| formula | symmetry | system | theory | remark | result |
|---|---|---|---|---|---|
| a-(In0.52La0.48)2O3 | - | - | ML-r²SCAN | a learned potential made the glass | static dielectric constant 21 |
| B10O9N4 | P-62m, No. 189 | - | ML-HSE06 | - | predicted band gap 6.2 eV |
| Ca5MgIn4 | P4/mmm, No. 123 | (101) surface plane | ML-r²SCAN | - | surface energy 0.7 J/m2 |
| BaGa2O7 | P21/c, No. 14 | - | ML-r²SCAN | - | mean electron mass 1.8 m_e |
| single-layer SnSe2 in contact with PtTe2 | - | - | ML-r2SCAN+rVV10 with HSE06 band edges | this method failed a lab check | electron barrier 0.2 eV |
| Yb3Zn4In4Cu17 | P-43m, No. 215 | - | ML-r²SCAN | - | predicted band gap 0.0 eV |
| CaBeS2 | Pca21, No. 29 | - | ML-r²SCAN | - | electronic permittivity by r2SCAN 4.9 |
| CaSb2O6 (calcium metaantimonate) | P-31m, No. 162 | Si_Sb center, optimal growth conditions for forming the defect | ML-r2SCAN with HSE06 band edges | further charges may be stable | formation energy with Fermi level in mid gap 2.2 eV |
| ZnS(110) (F-43m) deposited on Sr2Si(100) (Pnma) | - | - | ML-r2SCAN+rVV10 with HSE06 band edges | - | valence offset (film less substrate) -1.9 eV |
| double-layer VISe3 | - | - | ML-r2SCAN+rVV10 | this method failed a lab check | work of separation 0.27 J/m² |
| Hf6Mn8Sn16Rh7 | Fm-3m | - | ML-r²SCAN | - | bulk modulus 108 GPa |
| amorphous S7Ga11Se82 | - | - | ML-r2SCAN+D3 | a learned potential made the glass | predicted gap without tail states 1.4 eV |
| Ga4AlSb5 | R3m | Al and Ga on each other's sites, charge: 0 | ML-r2SCAN+rVV10 | - | energy to exchange two nearby atoms 0.0 eV |
| Hf2RuPt | Cmcm, No. 63 | (130) surface plane | ML-r²SCAN | - | surface energy 2.0 J/m2 |
| double-layer NiB2N2H10 | - | - | ML-r2SCAN+rVV10 | this method failed a lab check | work of separation 0.28 J/m² |
| BiGa2Al(BO3)4 | C2, No. 5 | - | ML-r²SCAN | - | static permittivity 14 |